Estimated by a model fitted to DFT

{"formula": "polar orthorhombic HfO2", "case": "complex of an interstitial Li atom and the Y_Hf substitutional defect at nearest-neighbour separation", "xc": "estimated HSE06", "remark": "shallow levels aren't counted", "0/-2 thermodynamic level (from VBM) [eV]": 5.61}